| Crystal | Symmetry | Case | Theory | Remark | Result |
|---|---|---|---|---|---|
| a-BaO-HfO2 (45 mol% HfO2, balance BaO) | - | - | ML-DFT-r2SCAN | a learned potential made the glass | static dielectric constant 15.3 |
| TiFe10SbO19 | P42/mnm, no. 136 | - | ML-r2SCAN+U and HSE06 | - | static dielectric constant 21.0 |
| Bi | R-3m, no. 166 | Cu as a dilute alloying solute | ML-r2SCAN+rVV10 | - | heat of solution from its element 1.65 eV |
| Tl6CoSe4(10-11) surface | P63mc, no. 186 | from the bulk band edges | ML-r2SCAN+rVV10 | - | ionization energy 4.23 eV |
| a-Nb2O5-Y2O3-TiO2 (21 mol% Y2O3 and 9.5 mol% TiO2, balance Nb2O5) | - | - | ML-DFT-r2SCAN | a learned potential made the glass | static dielectric constant 22.4 |
| LaNdCu2Sb4 | P21/c, no. 14 | - | ML-r2SCAN+rVV10 | - | formation energy -0.80 eV per atom |
| Y2LuFe5Si3 | Pmmm, no. 47 | - | ML-DFT-PBEsol | - | phonon-limited resistivity at 300 K 92 μΩ cm |
| lead titanate/potassium niobate heterojunction, pseudomorphic on PrScO3(001) | - | - | an ML model of a dielectric-dependent hybrid with spin–orbit coupling | this method failed a lab check | electron barrier from the first layer into the second -0.39 eV |
| trigonal HfMo2O8 | P-31c, no. 163 | - | ML-r2SCAN+U+rVV10 | without LO-TO splitting | highest zone-center phonon 1017 cm⁻¹ |
| Fe5Si7 | I4mm | (211) surface | ML-DFT-r2SCAN | - | surface energy 2.08 J/m² |
| orthorhombic perovskite gadolinium orthogallate (110) with a tetragonal tin(110) overlayer | - | - | ML-r2SCAN+rVV10 | this method failed a lab check | work of separation 0.94 J/m² |
| LaCrAl5 | P4/mmm, no. 123 | - | ML-DFT-r2SCAN | - | formation energy -0.21 eV per atom |
| Cu(Tl) alloy at 750 K | - | - | ML-DFT-r2SCAN | - | free energy of segregation to grain boundaries -0.73 eV |
| La5Zn4Ge | P4/mmm, no. 123 | - | ML-DFT-r2SCAN | - | predicted band gap 0.00 eV |
| amorphous Ta86Ni14 oxide | - | - | ML-r2SCAN+rVV10 | a learned potential made the glass | Young's modulus 94 GPa |
| Rb2MoOF5(001) surface | Pnma, no. 62 | from the bulk band edges | ML-DFT-HSE06 | - | ionization energy 5.76 eV |
| Y2CoC4 | Ibam, no. 72 | - | ML-DFT-r2SCAN | - | predicted band gap 0.00 eV |
| europium disilicide/silicon(100) interface, with segregated Hf | - | - | ML-r2SCAN with HSE06 band edges | this method failed a lab check | electron barrier 0.39 eV |
| Sc2Co17 | P-3m1, no. 164 | - | ML-DFT-r2SCAN | without LO-TO splitting | highest zone-center phonon 342 cm⁻¹ |
| HfGeAu | P4/nmm, no. 129 | - | ML-DFT-r2SCAN | - | shear modulus 47.9 GPa |
| VPd3/gallium nitride (0001) interface | - | - | ML-DFT-r2SCAN | - | interface energy 1.36 J/m² |
| a-Te55Se32As13 | - | - | ML-r2SCAN+rVV10 | a learned potential made the glass | Young's modulus 17.3 GPa |
| Ba4Ag2Mn2O2(AsO3)(AsO4)3 | P1, no. 1 | - | ML-r2SCAN+U | - | electron effective mass 6.8 electron masses |
| Cs2TlBiS3(001) surface | Pnma, no. 62 | - | ML-r2SCAN+rVV10 | - | ionization energy 4.14 eV |